Surrogate-model predictions

Within ML-estimated r2SCAN+rVV10, MgI₂(0001) [P3̄m1] grown on InSe(0001) [P6̄m2] is found to have an ideal work of separation of 0.2 J m⁻². P4/nmm BiOBr(001) on Fd-3m Ge(110) was studied in ML-estimated r2SCAN+rVV10, where its ideal work of separation equals 0.3 J m⁻². Within ML-estimated r2SCAN+rVV10, K(111) [Im3̄m] grown on ScB₂(0001) [P6/mmm] is found to have an ideal work of separation of 1.9 J m⁻². Within ML-estimated r2SCAN+rVV10, Im-3m Ta(110) on I-42d CuGaSe2(101) (remark: this method failed a lab check: work of separation) is found to have an ideal work of separation of 2.5 J m⁻². LiPb(112̄0) [R3̄m] grown on HfGeTe₄(010) [Cmc2₁] was studied in ML-estimated r2SCAN+rVV10 (remark: this method failed a lab check: work of separation), where its ideal work of separation equals 0.5 J m⁻². Within ML-estimated r2SCAN+rVV10, Y₄C₅(010) [Pbam] grown on Ti₃Se₄(101̄0) [P6₃/m] is found to have an ideal work of separation of 2.3 J m⁻². Within ML-estimated r2SCAN+rVV10, the interface between Cu₃Au(111) and Al-ended γ-LiAlO2-structured LiAlO₂(101) (remark: this method failed a lab check: a work of adhesion's change between two substrates) is found to have an ideal work of separation of 1.1 J m⁻². ScNi₂(100) [Fd3̄m] grown on InBi(001) [P4/nmm] was studied in ML-estimated r2SCAN+rVV10, where its ideal work of separation equals 2.3 J m⁻². the interface between Sb(0001) and rhombohedral trifluoride-structured AlF₃(011̄2) was studied in ML-estimated r2SCAN+rVV10 (remark: this method failed a lab check: a work of adhesion's change between two substrates), where its ideal work of separation equals 0.2 J m⁻². Within ML-estimated r2SCAN+rVV10, Pm-3m YAg(111) on Im-3m Mo(110) is found to have an ideal work of separation of 2.9 J m⁻². Na₂S(110) [Fm3̄m] grown on Ca₃SiO(001) [Pnma] was studied in ML-estimated r2SCAN+rVV10, where its ideal work of separation equals 0.8 J m⁻². Within ML-estimated r2SCAN+rVV10, YGe₃(010) [Cmcm] grown on YMg(110) [Pm3̄m] is found to have an ideal work of separation of 2.7 J m⁻². BP(100) [F4̄3m] grown on BeO(112̄0) [P6₃mc] was studied in ML-estimated r2SCAN+rVV10, where its ideal work of separation equals 1.4 J m⁻². P63/mcm Sc5Ge3(0001) on Pmn21 Cu2CdSiSe4(010) was studied in ML-estimated r2SCAN+rVV10 (remark: this method failed a lab check: work of separation), where its ideal work of separation equals 1.9 J m⁻². Within ML-estimated r2SCAN+rVV10, W(110) [Pm3̄n] grown on LaMg(110) [Pm3̄m] is found to have an ideal work of separation of 3 J m⁻². PrB₆(111) [Pm3̄m] grown on ZnO(0001)B [P6₃mc] was studied in ML-estimated r2SCAN+rVV10 (remark: this method failed a lab check: work of separation), where its ideal work of separation equals 2 J m⁻². Within ML-estimated r2SCAN+rVV10, Pa-3 MgTe2(100) on R-3m B(01-12) is found to have an ideal work of separation of 2 J m⁻². Within ML-estimated r2SCAN+rVV10, Rh₂P(110) [Fm3̄m] grown on SiS₂(100) [Ibam] (remark: this method failed a lab check: work of separation) is found to have an ideal work of separation of 0.4 J m⁻². NaMgF₃(010) [Pnma] grown on WO₃(001) [P4/nmm] was studied in ML-estimated r2SCAN+rVV10, where its ideal work of separation equals 0.4 J m⁻². Cmcm ZrSi(001) on R-3m Ba3V2O8(0001) was studied in ML-estimated r2SCAN+rVV10 (remark: this method failed a lab check: work of separation), where its ideal work of separation equals 1 J m⁻². Ta₃B₂(100) [P4/mbm] grown on ScVO₄(110) [I4₁/amd] was studied in ML-estimated r2SCAN+rVV10 (remark: this method failed a lab check: work of separation), where its ideal work of separation equals 2.1 J m⁻². Ni(111) [Fm3̄m] grown on Ba₂SnO₄(001) [I4/mmm] was studied in ML-estimated r2SCAN+rVV10 (remark: this method failed a lab check: work of separation), where its ideal work of separation equals 0.6 J m⁻². Within ML-estimated r2SCAN+rVV10, Cr₃C₂(001) [Pnma] grown on MnPt(110) [P4/mmm] is found to have an ideal work of separation of 4.2 J m⁻². Within ML-estimated r2SCAN+rVV10, Pm-3m NbIr3(111) on P63/mmc Nb4AlC3(0001) is found to have an ideal work of separation of 5.5 J m⁻².